Machine-learning estimates, not calculations

| Compound | Functional | Remark | Work of separation [J/m²] |
|---|---|---|---|
| Pm-3m RuAl(110) on F-43m BeTe(110) | estimated r2SCAN+rVV10 | this method failed a lab check: work of separation | 1.58 |
| tetragonal CoPt(001)/hexagonal NbSi2(10-10) interface | estimated r2SCAN+rVV10 | - | 4.58 |
| rhombohedral Ba2BiSbO6(01-12)/tetragonal MgSiAs2(101) interface | estimated r2SCAN+rVV10 | - | 1.46 |
| fcc Al(111)/tetragonal Zr2Ni(110) interface | estimated r2SCAN+rVV10 | - | 3.22 |